ML estimates for materials that may not exist (not calculations)

* junction between InₓAl₁₋ₓP (x = 0.3125) and In₀.₄₃₇₅Al₀.₅Ga₀.₀₆₂₅P on a (001) GaAs substrate: ML-HSE06 + SOC (remark: this method failed a lab check) electron barrier from the first layer into the second 0.1 eV
* junction between InAs₁₋ₓPₓ (x = 0.625) and InₓAl₁₋ₓP (x = 0.25) on a (001) InAs substrate: ML-HSE06 + SOC (remark: this method failed a lab check) electron barrier from the first layer into the second 0.4 eV
* junction between InₓGa₁₋ₓP (x = 0.25) and AlAs₁₋ₓPₓ (x = 0.1875) on a (110) Ge substrate: ML-HSE06 + SOC (remark: this method failed a lab check) electron barrier from the first layer into the second -0.2 eV
* junction between ZnₓMg₁₋ₓSe (x = 0.9375) and GaAs₁₋ₓSbₓ (x = 0.0625) on a (110) Ge substrate: ML-HSE06 + SOC (remark: this method failed a lab check) electron barrier from the first layer into the second -0.1 eV
* AlAs0.1875Sb0.8125/AlP on InAs0.5625P0.4375(110): ML-HSE06 + SOC (remark: this method failed a lab check) electron barrier from the first layer into the second -0.7 eV
* junction between Si₁₋ₓGeₓ (x = 0.34375) and Ge on a (001) InP substrate: ML-HSE06 + SOC (remark: this method failed a lab check) electron barrier from the first layer into the second 0.2 eV
* junction between ZnS₁₋ₓSeₓ (x = 0.3125) and ZnₓMg₁₋ₓS (x = 0.3125) on a (001) GaAs substrate: ML-HSE06 + SOC (remark: this method failed a lab check) electron barrier from the first layer into the second 0.3 eV
* junction between InₓAl₁₋ₓAs (x = 0.125) and AlₓGa₁₋ₓAs (x = 0.5625) on a (001) GaAs substrate: ML-HSE06 + SOC (remark: this method failed a lab check) electron barrier from the first layer into the second 0.2 eV
* In0.6875Ga0.3125As0.5625P0.4375/AlAs0.25Sb0.75 on InP(001): ML-HSE06 + SOC (remark: this method failed a lab check) electron barrier from the first layer into the second 0.8 eV
* In0.6875Al0.0625Ga0.25As0.625P0.375/In0.25Al0.3125Ga0.4375As0.375P0.625 on InP(001): ML-HSE06 + SOC (remark: this method failed a lab check) electron barrier from the first layer into the second 0.5 eV
* junction between AlAs₁₋ₓPₓ (x = 0.1875) and Si₀.₀₃₁₂₅Ge₀.₈₄₃₇₅Sn₀.₁₂₅ on a (110) GaAs₀.₂₅P₀.₇₅ substrate: ML-HSE06 + SOC (remark: this method failed a lab check) electron barrier from the first layer into the second -0.1 eV
* GaAs/In0.1875Al0.125Ga0.6875P on GaAs(001): ML-HSE06 + SOC (remark: this method failed a lab check) electron barrier from the first layer into the second 0.2 eV